At the ML-HSE06+D3 level, Sr₃CaSi₄As₈ [I-42d] shows a predicted band gap of 1.2 eV. At the ML-HSE06 level, Er2MoO5 [P4/m] (remark: 4f levels left out) shows a predicted band gap of 1.4 eV. At the ML-GW (G₀W₀@HSE06) level, the strontium calcium magnesium fluoride SrCa₂MgF₈ [P2/m] shows a predicted band gap of 11.2 eV. According to ML-HSE06, HfZn2Ni3Cl6F8 [P-1] has a predicted band gap of 4.8 eV. According to ML-HSE06, Li₉(PO₄)₈ [P-1] has a predicted band gap of 1.7 eV. At the ML-HSE06 level, ZnBr [Cmcm] shows a predicted band gap of 3.0 eV. At the ML-HSE06 level, PtSiS4 [C2/m] shows a predicted band gap of 2.0 eV. According to ML-HSE06, MoGaIn [I41md] has a predicted band gap of 0.0 eV. According to ML-HSE06, Rb₄BaCaAg₄I₁₂ [C2/m] has a predicted band gap of 3.6 eV. According to ML-HSE06, BaLi2SbTeAs [P-6m2] has a predicted band gap of 0.2 eV. According to ML-HSE06, the silver chromium titanium sulfide AgCrTiS₄ [Cm] has a predicted band gap of 1.0 eV. According to ML-HSE06, the thallium gallium bismuth oxide Tl₃Ga₈BiO₂₀ [Pmn2₁] has a predicted band gap of 1.9 eV. According to ML-HSE06, the yttrium barium aluminum oxide YBa₃AlO₆ [C2/c] has a predicted band gap of 4.8 eV. At the ML-HSE06 level, calcium indium sulfide [Cmcm] shows a predicted band gap of 1.6 eV. At the ML-HSE06 level, Sr₆Br₇Cl₅ [Amm2] shows a predicted band gap of 5.9 eV. According to ML-HSE06, V₁₈H₂₆F₁₂HgN₂P₂Te₂ [P-1] has a predicted band gap of 1.3 eV. At the ML-HSE06 level, the potassium thallium palladium fluoride KTlPd₂F₁₀ [Ima2] shows a predicted band gap of 2.6 eV. According to ML-HSE06, the mercury zirconium oxide Hg₂Zr₇O₁₆ [R-3] has a predicted band gap of 3.8 eV. According to ML-HSE06, the yttrium manganese ruthenium sulfide Y₃MnRuS₇ [P2₁] has a predicted band gap of 1.0 eV. According to ML-HSE06, the gold tantalum molybdenum oxide AuTa₁₆Mo₇O₄₈ [P-1] has a predicted band gap of 0.7 eV. According to ML-HSE06, RuSeO₃ [P4₂/mnm] has a predicted band gap of 1.3 eV. At the ML-HSE06 level, Nb3Al3C [Fd-3m] shows a predicted band gap of 0.0 eV. At the ML-HSE06 level, Hf₂Sb₂S₇ [Imm2] shows a predicted band gap of 1.7 eV. At the ML-HSE06 level, Sr3Mg2Zr10Mn3N18 [Cmcm] shows a predicted band gap of 0.0 eV.